- Ti2Re3Al (space group P63/mmc): ML-DFT-r2SCAN plasma energy in r2SCAN 3.2 eV
- orthorhombic Cu₃ScY (space group Cmcm): ML-DFT-r2SCAN plasma frequency 3.9 eV
- cubic FeIn₁₂ (space group Im3̄): ML-DFT-r2SCAN plasma frequency 4.4 eV
- tetragonal AcBaCuIn₁₀Rh₄ (space group P4/mmm): ML-DFT-r2SCAN plasma frequency 3.9 eV
- trigonal Al₃Si₃ZnZr₂ (space group P3̄m1): ML-r2SCAN, from the Fermi surface mean plasma frequency 4.3 eV
- AgVSnS4 (space group Imma): ML-DFT-r2SCAN plasma frequency 0.6 eV
- hexagonal Cu₃F₅Fe₂Ir₅Ru₅ (space group P6/mmm): ML-DFT-r2SCAN plasma frequency 3.3 eV
- Sc8Ru2Al (space group Imm2): ML-DFT-r2SCAN plasma frequency 1.6 eV
- Y6SbP2S3 (space group C2/m): ML-DFT-r2SCAN plasma frequency 3.8 eV
- orthorhombic HfRu₂Sc₂ (space group Cmmm): ML-DFT-r2SCAN plasma frequency 4.0 eV
- Zr6PdMn (space group I4/mmm): ML-DFT-r2SCAN plasma frequency 3.3 eV
- rhombohedral Al₁₁Ni₁₂Ru₁₁Si₁₂ (space group R3m): ML-DFT-r2SCAN plasma frequency 3.3 eV
- hexagonal AgGa₆Mg₆Nb₇ (space group P6̄m2): ML-DFT-r2SCAN plasma frequency 2.5 eV
- BaCuMgS3 (space group Cmcm): ML-DFT-r2SCAN plasma frequency 1.8 eV
- Sc5Ga5Bi (space group P-6m2): ML-DFT-r2SCAN plasma frequency 2.3 eV
- monoclinic N₃Ta₂Ti₂ (space group C2/m): ML-DFT-r2SCAN plasma frequency 4.1 eV